Approximate values: calculated results with some random noise added.

In the approximate r2SCAN description of the complex formed by a vacancy and Zn on a lattice site in Si, the double acceptor level (-/2-) above Ev is about 0.61 eV.
Entry for Re in Ti at 750 K: approximate r2SCAN grain boundary segregation free energy = about -0.78 eV.
Within the approximate r2SCAN+rVV10 approximation, the work of separation per unit area for BeO(10-10) (P63mc)/TcP3(100) (Pnma) takes the value 0.16 J m⁻².
In the approximate HSE06 description of the complex formed by a H interstitial and Hf substituting for Y in cubic Y2O3 (Ia-3), the association energy (neutral defects, > 0 is attractive) is about 4.07 eV.
For the MgAl2S4/MoTe2 vdW heterojunction, the conduction band offset ΔEc (positive if lower in the bottom layer) at the approximate r2SCAN+rVV10 with HSE06 band edges level of theory is 1.0 eV.
The approximate PBE0 value of the transition level (0/2-) above Ev for C on O's site next to Mg on Hf's site in monoclinic HfO2 (P21/c) is about 4.48 eV.
Question: For Pm-3m NiAl(110) on I-42d ZnSnSb2(110) (remark: this method failed a lab check: a barrier's change between two metals on one substrate), what is the p-SBH in approximate r2SCAN+rVV10 with HSE06 band edges? Answer: about -0.3 eV.
Density functional theory with approximate r2SCAN puts the association energy ((V(Si)–V(Si)) (q = 0) formed from V(Si) (q = 0) + V(Si) (q = 0), > 0 is attractive) for the complex formed by the Si vacancy and the Si vacancy in 4H-SiC (remark: v_Si–v_Si(0) can rearrange into a lower defect; v_Si can rearrange into a lower defect) at about 0.20 eV.
